Please note that all values here are machine-learned estimates of the indicated method's results, not actual calculations or measurements. Some random noise has been added.

The ML-r2SCAN number for the segregation energy (dopant energy at the best interface site minus that inside the semiconductor) of P on the Ge sublattice at the buried interface of YSi-covered Ge (001) (remark: an idealized interface) is -2.11 eV.
ML-r2SCAN | TiAl (101)/tetragonal zirconia-type HfO2 (101) with B impurities at 6.7e14 cm⁻² between film and substrate (remark: not checked against measurements) | separation energy per unit area (after relaxation, impurity kept on the side that minimizes the energy) | 0.72 J m⁻²
The ML-r2SCAN data give the segregation energy per dopant atom for substitutional Se on the Si site at the Ti (hcp)/SiGe (001) interface (remark: an idealized interface) as -3.41 eV.
Within ML-HSE06, the binding energy (positive if they attract) (between neutral defects) for the palladium–lithium complex (Pd_Si–Liᵢ) in Si (silicon) comes to about 1.8 eV.
The ML-r2SCAN segregation energy (minimum dopant energy over interface sites minus its energy within the semiconductor) for a single Al atom replacing Si at the interface that Si (001) forms with Nb4N5 (remark: an idealized interface) is about -1.0 eV.
The value we adopt for the ML-HSE06 pairing energy for neutral defects (positive if bound) of Cu on a lattice site adjacent to W in an interstitial position in diamond-cubic Ge (Fd-3m) is 1.8 eV.
In the case of the Cu (111)/Cu2O (111) stack with 7.5e14 C atoms per square centimetre between the layers (remark: not checked against measurements), the work of separation after relaxation from ML-r2SCAN is 0.9 J m⁻².
For reference, the ML-r2SCAN work of separation for Al (111) deposited over Cl at an areal density of 2.5 nm^-2 on MgF2 (110) (remark: not checked against measurements) is about 0.0 J m⁻².
Method: ML-HSE06; property: total complex binding energy (summed formation energies of the neutral constituents minus that of the neutral cluster); structure: a vacancy decorated with one C and one Zn on adjacent substitutional sites in diamond cubic Si (Fd-3m); value: about 2.15 eV.
At the ML-r2SCAN level, the interface segregation energy (referenced to the dopant inside the semiconductor, negative if the best interface site attracts it) for a single C atom replacing Si at the Si (001) face beneath a layer of PtGe2 (remark: an idealized interface) is -0.8 eV.
System: the Pd_i defect at the junction of Mo3Ga and Si (001) (remark: an idealized interface); functional: ML-r2SCAN; segregation energy (dopant energy at the best interface site minus that inside the semiconductor): -1.54 eV.
Property: work of separation (relaxed, with the impurity staying on whichever surface gives the lower energy); system: a layer of Ni (111) on a substrate of Hf-terminated SrHfO3 (010) with Zr at a coverage of 0.55 ML sandwiched between them (remark: not checked against measurements); ML-r2SCAN value: 1.6 J m⁻².
Note on an interstitial platinum atom next to interstitial oxygen in alpha-Al2O3: E_b for neutral pair from neutral constituents (positive if bound) with ML-HSE06 is 3.88 eV.
